Surrogate-model predictions for materials that may not exist:

Compound & Space group & System & Functional & Remark & Result \\
\hline
TiTa3Hf & C2/m & (40-3) slab & ML-r²SCAN & - & work function 4.6 eV \\
Y2NiSn6 & Amm2 & (010) slab & ML-r²SCAN & - & work function 4.1 eV \\
U5O6 & P6_3/mcm & (10-11) slab & ML-r²SCAN & - & work function 2.7 eV \\
Al(SH)S & Cmc2_1 & - & ML-r2SCAN+rVV10 & - & mean electron mass 0.5 electron masses \\
SiGe (84.375% Ge)/SiGe (90.625% Ge) heterojunction, strained to Ge (110) & - & - & ML-HSE06 + SOC & this method failed a lab check & hole barrier from the first layer into the second 0.0 eV \\
amorphous Zr82La18 oxide & - & - & ML-r²SCAN & a learned potential made the glass & static dielectric constant 24 \\
amorphous Al72Sb24Sc4 oxide & - & - & ML-r²SCAN & a learned potential made the glass & estimated gap with tail states 3.3 eV \\
La6FePb2 & P31m & - & ML-r²SCAN & - & bulk modulus 39 GPa \\